Estimates, from a fitted model

For each compound: ML-estimated band-gap energy [electron-volts]; ML-estimated relative permittivity; ML-estimated formation enthalpy [eV/atom]
KCdInO3 = 3.06 12 -1.67
ErSnBO4 = 3.52 16 -2.79
Eu0.8Ba0.2O = 1.20 27 -3.13
BeGeAs2 = 1.44 12 -0.21
ZrSe1.1S0.9 = 1.37 34 -1.63
RbAlTe2 = 2.61 8 -0.97
S7Si2Sr2Zn = 4.10 9 -1.49
Al0.1215B0.0135Ga0.365In0.5P = 2.00 12 -0.43
Bi1.48Sb0.52Te2S = 0.28 100 -0.20
NaInO1.77Se0.23 = 3.06 13 -1.82
GdAgTe2 (P-42_1m, no. 113) = 1.12 18 -1.04
Ge0.73Sn0.27S = 1.42 26 -0.41
Al2Zn0.6Hg0.4S4 = 3.27 10 -1.19
PrMnO2.9Si0.1 = 1.84 21 -3.03
K2Tl2Sb2Se6 = 1.45 21 -0.58
KYCdSe3 = 2.55 12 -1.54